Machine-learning estimates for materials that may not exist.

amorphous Si59La24Y17 oxide was studied in ML-DFT (r2SCAN) (remark: a learned potential made the glass), where its E_form equals -3.3 eV/atom. amorphous Si2Y2O7 on GaAs was studied in ML-r2SCAN with hybrid band edges (remark: a learned potential made the glass; this method failed a lab check), where its CBO (Si₂Y₂O₇ − GaAs) equals 2.7 eV. Within ML-DFT (r2SCAN), a (501̄) slab of Mn-Pd-Pt-Ga compound MnPdPtGa (C2/m, monoclinic) is found to have a WF of 4.6 eV. Within ML-r2SCAN+rVV10, Sb₂Te₂Se(0001)/TbN(100) (remark: this method failed a lab check) is found to have an ideal work of separation (W_sep) of 0.5 J/m^2. A single iridium impurity atom in bcc titanium was studied in ML-DFT (r2SCAN), where its solution enthalpy referenced to the pure solute element equals -2.1 eV. LaAl0.25Sc0.75O3/KTaO3 on NdScO3(001) was studied in an ML model of a dielectric-dependent hybrid + SOC (remark: this method failed a lab check), where its CBO (KTaO₃ − LaAl₀.₂₅Sc₀.₇₅O₃) equals -2.6 eV. NaF(100)/ScNiSb(110) was studied in ML-r2SCAN+rVV10 (remark: this method failed a lab check), where its ideal work of separation (W_sep) equals 0.6 J/m^2. A (011) slab of O7 Sb1 Y3 (C222₁, orthorhombic) was studied in ML-DFT (r2SCAN), where its ionization potential equals 6.3 eV.